Estimated by a model fitted to DFT

estimated hybrid DFT (HSE06) gives the Va_{P}–As_{In} complex in InP an association energy (neutral defects, energy released on pairing) of 1.36 eV.
ML-hybrid DFT (HSE06) gives the Naᵢ–Cᵢ complex in m-HfO₂ an association energy (neutral defects, energy released on pairing) of 2.54 eV.
ML-estimated hybrid DFT (HSE06) predicts that the Beᵢ–Va_{Zr} complex in ordered Hf₀.₅Zr₀.₅O₂ (Pc, No. 7) (ordered mixed crystal) has an association energy ((Va_{Zr}–Beᵢ)⁰ from Va_{Zr}²⁻ + Beᵢ²⁺, energy released on pairing) of 2.88 eV.
surrogate hybrid DFT (HSE06) gives the Liᵢ–Li_{Ti} complex in tetragonal SrTiO₃ (I4/mcm, No. 140) an association energy ((Li_{Ti}–Liᵢ)⁰ from Li_{Ti}¹⁻ + Liᵢ¹⁺, energy released on pairing) of 0.4 eV.
estimated hybrid DFT (HSE06) predicts that Si on In's site next to interstitial O in InGaZnO4 (P2/m) (an ordered alloy) has an association energy (EF at midgap, energy released on pairing) of 0.53 eV.
ML-hybrid DFT (HSE06) gives Cu on Si's site next to Mg on Si's site in 4H-SiC (P63mc) an association energy ((Cu_{Si}–Mg_{Si})³⁻ from Cu_{Si}¹⁻ + Mg_{Si}²⁻, energy released on pairing) of -0.62 eV.
estimated hybrid DFT (HSE06) predicts that Al on Zr's site next to B on Zr's site in monoclinic ZrO2 (P21/c) has an association energy (neutral defects, energy released on pairing) of 1.39 eV.
surrogate hybrid DFT (HSE06) predicts that the Liᵢ–Mn_{Ga} complex in GaAs has an association energy ((Mn_{Ga}–Liᵢ)⁰ from Mn_{Ga}¹⁻ + Liᵢ¹⁺, energy released on pairing) of 0.45 eV.